Rough figures, taken from calculations and perturbed at random.

For reference, the approximate DFT-HSE06 migration energy barrier E_m parallel to the (0 0 1) plane for interstitial cobalt (Co_i) diffusion in bulk 2H-tungsten disulphide (1+ charge state, unpaired electrons: 2) is about 0.4 eV.
For Ni migration by the interstitial mechanism in ZrO2 (P21/c, monoclinic, charge 0), the approximate DFT-r2SCAN migration energy barrier E_m parallel to the (1 0 0) plane is 1.4 eV.
Within the approximate DFT-r2SCAN approximation, the migration barrier for 3D diffusion for Cr migration by the vacancy mechanism in Ni (Fm-3m, fcc, on Ni's site, paired with a vacancy of Ni) takes the value 1.39 eV.
For reference, the approximate DFT-r2SCAN migration energy barrier E_m parallel to the (0 0 1) plane for W migration by the interstitial mechanism in GaN (P63mc, wurtzite, charge +2, unpaired electrons: 2) is 1.60 eV.
If approximate DFT-HSE06 is used for interstitial platinum (Pt_i) diffusion in zircon-type ZrSiO4 (2+ charge state), the resulting E_m along [0 0 1] is about 1.27 eV.
Going by approximate DFT-r2SCAN, the migration barrier for 3D diffusion for interstitial zirconium (Zr_i) diffusion in wurtzite beryllia (4+ charge state) (remark: In r2SCAN a form with the displaced host atom further from the guest, or the host further rearranged, lies up to 0.1 eV below the lowest compact form) should be 2.2 eV.
If approximate DFT-HSE06 is used for interstitial gallium (Ga_i) diffusion in zinc-blende ZnS (1+ charge state), the resulting migration barrier for 3D diffusion is about 0.46 eV.
At the approximate DFT-HSE06 level, the migration barrier for 3D diffusion for interstitial platinum (Pt_i) diffusion in bixbyite yttria (neutral charge state) is 1.6 eV.
Property: migration energy barrier E_m parallel to the (0 0 1) plane; system: interstitial oxygen (O_i) diffusion in hexagonal boron nitride (neutral charge state); approximate DFT-HSE06 value: about 0.8 eV.
The approximate DFT-HSE06 number for the migration barrier for 3D diffusion of diffusion of the N_Ge-V_Ge complex in diamond-cubic germanium (2- charge state, unpaired electrons: 1) (remark: The search reached its limit of time before it had tried every likely hop, so a lower path is likelier than usual; r2SCAN's barrier changed by +0.30 eV from the smaller supercell to the larger, so it may not be converged in the cell's size; At the lowest form or the saddle a carrier is only weakly bound, and spreads over much of the supercell) is about 2.92 eV.
For interstitial indium (In_i) diffusion in bixbyite yttria (1+ charge state), the migration barrier for 3D diffusion at the approximate DFT-HSE06 level of theory is 1.0 eV.
The migration barrier for 3D diffusion that approximate DFT-HSE06 assigns to interstitial antimony (Sb_i) diffusion in fluorite-type calcium fluoride (1- charge state) (remark: The lowest form's or the saddle's largest moves, in the smaller cell and then in HSE06, add up to over 0.8 Å, so HSE06's value is less sure) is about 0.5 eV.
The approximate DFT-r2SCAN number for the E_m along [0 1 0] of S migration by the vacancy mechanism in ZrO2 (P21/c, monoclinic, on O's site, paired with a vacancy of O, charge 0) (remark: In HSE06, in the smaller cell, the end of a hop relaxed to below the form that HSE06's barrier counts from, so that barrier may be too low by about 0.1 eV) is about 2.3 eV.
Turning to interstitial titanium (Ti_i) diffusion in wurtzite beryllia (2+ charge state, unpaired electrons: 2), the approximate DFT-r2SCAN migration energy barrier E_m parallel to the (0 0 1) plane amounts to 1.57 eV.
For interstitial magnesium (Mg_i) diffusion in monoclinic zirconium dioxide (2+ charge state), the approximate DFT-r2SCAN migration barrier for 3D diffusion is about 2.70 eV.
What does approximate DFT-r2SCAN give for the E_m along [0 0 1] of interstitial hafnium (Hf_i) diffusion in zircon-type ZrSiO4 (4+ charge state)? 1.32 eV.
Result for Ar migration by the interstitial mechanism in Al2O3 (C2/m, θ-phase, charge 0), approximate DFT-r2SCAN level, E_m along [0 1 0]: about 0.31 eV.
